Surrogate-model predictions

Ag2F(01-11) [P-3m1] on RuO2(110) [P42/mnm] was studied in ML-predicted r2SCAN+rVV10, where its work of separation (WoS) equals 1.8 J m⁻².
PrB6(111) [Pm-3m] on VNi3(112) [I4/mmm] was studied in ML-predicted r2SCAN+rVV10, where its work of separation (WoS) equals 3.24 J m⁻².
PtGe(011) [Pnma] on ScB2(10-11) [P6/mmm] was studied in ML-predicted r2SCAN+rVV10, where its work of separation (WoS) equals 2.48 J m⁻².
P4/mmm TaRu(101) on Fd-3m LaNi2(110) was studied in ML-predicted r2SCAN+rVV10, where its work of separation (WoS) equals 3.77 J m⁻².
LiGa(111) [Fd-3m] on NiPS3(001) [C2/m] was studied in ML-predicted r2SCAN+rVV10 (remark: this method failed a lab check: work of separation), where its work of separation (WoS) equals 0.66 J m⁻².
Within ML-predicted r2SCAN+rVV10, the Cd(0001)/KCl(001) interface (remark: this method failed a lab check: a work of adhesion's change between two substrates) is found to have an interfacial cleavage energy of 0.28 J m⁻².
I4/mcm Cr5B3(001) on R-3m NaLuS2(10-14) was studied in ML-predicted r2SCAN+rVV10 (remark: this method failed a lab check: work of separation), where its work of separation (WoS) equals 2.11 J m⁻².
Within ML-predicted r2SCAN+rVV10, MoSi2(101) [I4/mmm] on Cr3C2(101) [Pnma] is found to have a work of separation (WoS) of 3.98 J m⁻².
I4/mmm Ca4As2O(101) on P-3m1 CaCd2As2(10-11) was studied in ML-predicted r2SCAN+rVV10, where its work of separation (WoS) equals 1.37 J m⁻².
Pnma TiB(101) on P63/mmc Zr2InN(0001) was studied in ML-predicted r2SCAN+rVV10, where its work of separation (WoS) equals 4.21 J m⁻².
Within ML-predicted r2SCAN+rVV10, La2BiO2(103) [I4/mmm] on AuZn(110) [Pm-3m] is found to have a work of separation (WoS) of 1.31 J m⁻².
Within ML-predicted r2SCAN+rVV10, GeTe(11-20) [R3m] on CuBSe2(110) [I-42d] is found to have a work of separation (WoS) of 0.35 J m⁻².
BiOCl(001) [P4/nmm] on SnSe(010) [Cmcm] was studied in ML-predicted r2SCAN+rVV10, where its work of separation (WoS) equals 0.28 J m⁻².
Within ML-predicted r2SCAN+rVV10, P21212 Pd7Se4(010) on Fm-3m Ar(110) (remark: this method failed a lab check: work of separation) is found to have a work of separation (WoS) of 0.17 J m⁻².
Within ML-predicted r2SCAN+rVV10, Cmcm YGe(001) on Fdd2 Y3Ge5(010) is found to have a work of separation (WoS) of 1.66 J m⁻².
Within ML-predicted r2SCAN+rVV10, PbF2(110) [Fm-3m] on NaHF2(01-12) [R-3m] is found to have a work of separation (WoS) of 0.38 J m⁻².
MoTe2(0001) [P63/mmc] on SnF3(110) [Fm-3m] was studied in ML-predicted r2SCAN+rVV10, where its work of separation (WoS) equals 0.16 J m⁻².
P4/mmm CoPt(100) on I41/amd Sn(101) was studied in ML-predicted r2SCAN+rVV10, where its work of separation (WoS) equals 3.07 J m⁻².
Cu2MgSiSe4(010) [Pmn21] on Ag2BaGeS4(100) [I-42m] was studied in ML-predicted r2SCAN+rVV10, where its work of separation (WoS) equals 0.47 J m⁻².
Os(0001) [P63/mmc] on Si2N2O(100) [Cmc21] was studied in ML-predicted r2SCAN+rVV10 (remark: this method failed a lab check: work of separation), where its work of separation (WoS) equals 2.65 J m⁻².
CuS(0001) [P63/mmc] on NdTe(100) [Fm-3m] was studied in ML-predicted r2SCAN+rVV10, where its work of separation (WoS) equals 1.84 J m⁻².
Nb3Te(111) [Pm-3n] on Nb2GaC(0001) [P63/mmc] was studied in ML-predicted r2SCAN+rVV10, where its work of separation (WoS) equals 3.93 J m⁻².
Im-3m Mo(100) on P63/mmc Ta3AlC2(0001) was studied in ML-predicted r2SCAN+rVV10, where its work of separation (WoS) equals 5.13 J m⁻².
P42/mnm Ti2N(110) on I4/mmm VNi3(001) was studied in ML-predicted r2SCAN+rVV10, where its work of separation (WoS) equals 4.4 J m⁻².
Within ML-predicted r2SCAN+rVV10, Pm-3m VIr3(100) on P-43m Cu3TaSe4(110) (remark: this method failed a lab check: work of separation) is found to have a work of separation (WoS) of 2.73 J m⁻².
Within ML-predicted r2SCAN+rVV10, NiSi(111) [Pnma] on CuTe(001) [Pmmn] is found to have a work of separation (WoS) of 1.21 J m⁻².
Within ML-predicted r2SCAN+rVV10, PdHg(101) [P4/mmm] on Ta2Ni(211) [I4/mcm] is found to have a work of separation (WoS) of 3.41 J m⁻².
Within ML-predicted r2SCAN+rVV10, Nb3B2(110) [P4/mbm] on Pt2Ge(10-10) [P-62m] is found to have a work of separation (WoS) of 4.8 J m⁻².
LiAlSi(110) [F-43m] on MgMoO4(110) [C2/m] was studied in ML-predicted r2SCAN+rVV10, where its work of separation (WoS) equals 0.5 J m⁻².
the CuZn(110)/K-ended KMgF3(001) interface was studied in ML-predicted r2SCAN+rVV10 (remark: this method failed a lab check: a work of adhesion's change between two substrates), where its interfacial cleavage energy equals 0.28 J m⁻².
Within ML-predicted r2SCAN+rVV10, NiSi2(111) [Fm-3m] on WSi2(001) [I4/mmm] is found to have a work of separation (WoS) of 2.65 J m⁻².
B13C2(01-12) [R-3m] on YCo5(10-10) [P6/mmm] was studied in ML-predicted r2SCAN+rVV10, where its work of separation (WoS) equals 4.88 J m⁻².